To the reader: each result here is what a machine-learned model estimates the named functional would give, not a calculation or measurement. Some random noise has been added.

In the case of TiN(001) on Fe2P-type Pd2Si(11-21) with 13.2 atoms/nm² of B trapped beneath the film (remark: not checked against measurements), the interfacial work of separation from ML-estimated r2SCAN is 1.61 J/m2.
In the ML-estimated HSE06 description of the P_Zn substitutional defect paired with a vacancy left by a missing Zn atom at nearest-neighbour distance in zinc-blende ZnS, the neutral-pair binding energy is 4.5 eV.
ML-estimated r2SCAN interface segregation energy (lowest-energy interface site minus semiconductor bulk site) for Al at an interstitial site where Mg2La meets Si(111) (remark: an idealized interface): -3.04 eV.
The entry for a single As atom replacing Si at the amorphous La2O3/Si(001) interface (remark: an idealized interface; a learned potential made the glass) records the ML-estimated r2SCAN segregation energy (final minus initial energy as the dopant leaves the semiconductor interior for the best interface site) as about -0.3 eV.
The entry for HfRh on Si(111) with substitutional N on the Si site at the interface (remark: an idealized interface) records the ML-estimated r2SCAN dopant segregation energy (best interface site relative to the semiconductor interior, negative if the interface is preferred) as about -2.17 eV.
As for interstitial Al at the interface that Ge(111) forms with LaPt5 (remark: an idealized interface), the energy of segregation (dopant at the optimal interface site minus dopant in the semiconductor) with ML-estimated r2SCAN comes out at about -3.4 eV.
For an interstitial Zn atom at the buried interface of Y3Si5-covered SiGe(110) (remark: an idealized interface), we find the ML-estimated r2SCAN interfacial segregation energy (energy at the preferred interface site, taking the semiconductor interior as zero) to be -2.13 eV.
For the binding energy (neutral pair relative to its separate neutral parts, positive if bound) for ZnTe with Cl at an interstitial site sitting right next to one Au atom in place of a host Zn atom, the ML-estimated HSE06 value is 1.13 eV.
In the case of a film of Mg(0001) on MgO(001) (rock salt structure) with a sheet density of 1.3e15 C atoms per cm² at the interface (remark: not checked against measurements), the relaxed separation energy per unit area from ML-estimated r2SCAN is 0.18 J/m².
